Values estimated by a neural network for materials that may not exist:

With ML-r²SCAN, we obtain for the a-SiO2/a-HfO2 heterostructure with a ternary oxide interlayer of 50 cation% Dy and 50 cation% Ra at a cation sheet density of 10.9×10¹⁴ cm⁻² (remark: a learned potential made the glass; this method failed a lab check; the HfO2 is largely crystalline) a threshold shift of -0.767 V.
Calculations on the (0001) surface of InGeSe in R-3m with an ML model of the study of adsorption in HSE06+D4 (starting from r²SCAN+rVV10's structures) yield an adsorption energy of S by HSE06+D4 of 1.77 eV.
With ML-r²SCAN, we obtain for the (110) surface of Ir3Sb7 in Im-3m a work function of 4.62 eV.
Calculations on amorphous Al70Na18Si12 oxide with ML-r²SCAN+rVV10 (remark: a learned potential made the glass) yield a Young's modulus of 108 GPa.
With ML-r²SCAN, we obtain for glassy 55.4TiO2·31.6TeO2·13Ta2O5 (remark: a learned potential made the glass) a static dielectric constant of 24.0.
Calculations on rhombohedral RbLuSe2(10-14) on a hexagonal ZrTe(10-11) substrate with ML-r²SCAN+rVV10 (remark: this method failed a lab check) yield a work of separation of 1.10 J/m².
Calculations on LaScIn3As3 in Pmmm with ML-r²SCAN yield a resistivity at 300 K of 45.5 μΩ cm.
With ML-r²SCAN+rVV10, we obtain for cubic IrAs3(110) on a cubic Co2FeAl(110) substrate (remark: this method failed a lab check) a work of separation of 2.99 J/m².